Machine-learning estimates, not calculations

ML-estimated r2SCAN+rVV10 gives Ir(111) (Fm-3m) grown on LiO(0001) (P63/mmc) (remark: this method failed a lab check: work of separation) a work of separation of 1.2 J/m².
ML-estimated r2SCAN+rVV10 gives YSi2(103) (I41/amd) grown on IrGe4(10-10) (P3121) a work of separation of 1.8 J/m².
ML-estimated r2SCAN+rVV10 predicts that I4mm BaSrTi2O6(110) [perovskite (100)] on Pnma CaSnO3(010) has a work of separation of 3 J/m².
ML-estimated r2SCAN+rVV10 gives Y(0001) in contact with Li3PO4(010) (remark: this method failed a lab check: a work of adhesion's change between two substrates) a work of separation of 0.8 J/m².
ML-estimated r2SCAN+rVV10 gives Ce(001) in contact with LiYF4(112) (remark: this method failed a lab check: a work of adhesion's change between two substrates) a work of separation of 0.8 J/m².
ML-estimated r2SCAN+rVV10 gives HfSiO4(110) (I41/amd) grown on CuCrO2(1-102) (R-3m) a work of separation of 1.2 J/m².
ML-estimated r2SCAN+rVV10 gives Ti2AlN(0001) (P63/mmc) grown on NbPd3(001) (I4/mmm) a work of separation of 5.1 J/m².
ML-estimated r2SCAN+rVV10 gives Mo2C(101) (Pbcn) grown on Ca3AsN(110) (Pnma) (remark: this method failed a lab check: work of separation) a work of separation of 2.2 J/m².
ML-estimated r2SCAN+rVV10 predicts that P63/mmc Zr(10-10) on P-3m1 PtSe2(0001) has a work of separation of 2.4 J/m².
ML-estimated r2SCAN+rVV10 predicts that V(110) on MgCO3(10−14) (calcite structure) (remark: this method failed a lab check: a work of adhesion's change between two substrates) has a work of separation of 0.9 J/m².
ML-estimated r2SCAN+rVV10 gives Cu3Au(111) in contact with V-terminated SrVO3(001) (remark: this method has passed no lab check, and failed one on pairs that react) a work of separation of 1.2 J/m².
ML-estimated r2SCAN+rVV10 gives Hf2Si(101) (I4/mcm) grown on Nb(110) (Im-3m) a work of separation of 3.8 J/m².
ML-estimated r2SCAN+rVV10 gives ScS(100) (Fm-3m) grown on In2O3(100) (Ia-3) (remark: this method failed a lab check: work of separation) a work of separation of 1.3 J/m².
ML-estimated r2SCAN+rVV10 gives ScGe(111) (Cmcm) grown on GeO2(110) (P42/mnm) (remark: this method failed a lab check: work of separation) a work of separation of 1.3 J/m².
ML-estimated r2SCAN+rVV10 predicts that Zn(10-10) (P63/mmc) grown on CuBSe2(101) (I-42d) (remark: this method failed a lab check: work of separation) has a work of separation of 1.1 J/m².
ML-estimated r2SCAN+rVV10 predicts that I41/a CaMoO4(001) on Pm-3m SrMnO3(100) has a work of separation of 1.7 J/m².